Output of a DFT surrogate for materials that may not exist (not simulated directly):

Tl2CrBr4 in I4/mmm by ML-HSE06 → predicted E_gap 0.03 eV
K4Cu4AgAu3S8 in #66 by ML-HSE06 → predicted E_gap 1.75 eV
Sr2CrNbC6 in Fm-3m by ML-HSE06 → predicted E_gap 0.00 eV
TiTaO4 in Pc by ML-HSE06 → predicted E_gap 2.02 eV
Sn3CO4 in #63 by ML-DD-r2SCANH with spin-orbit coupling → predicted E_gap 2.73 eV
Na4UO2(CO3)3 (tetrasodium uranyl tricarbonate) in #15 by ML-HSE06 → predicted E_gap 4.33 eV
ZnCdHgI6 in #43 by ML-HSE06 → predicted E_gap 2.85 eV
FrNi2Te3 in #164 by ML-HSE06 → predicted E_gap 0.85 eV
AlGaGeSe in P21 by ML-HSE06 → predicted E_gap 1.63 eV
Li4P3Se4 in #2 by ML-HSE06 → predicted E_gap 2.45 eV
Si8C7ONH in #160 by an ML model of an optimally tuned hybrid with spin-orbit coupling → predicted E_gap 2.76 eV
Nb8Cr5C2N10 in #191 by ML-HSE06 → predicted E_gap 0.00 eV
HfZr6Sn2Se3O13 in #81 by ML-HSE06 → predicted E_gap 1.88 eV
Sr6Co3RhS12 in #15 by ML-HSE06 → predicted E_gap 1.28 eV
Cu2AlCrO4 in P-3m1 by ML-HSE06 → predicted E_gap 3.35 eV
Ba2Ge2S5 in Pnma by ML-DD-r2SCANH with spin-orbit coupling → predicted E_gap 3.16 eV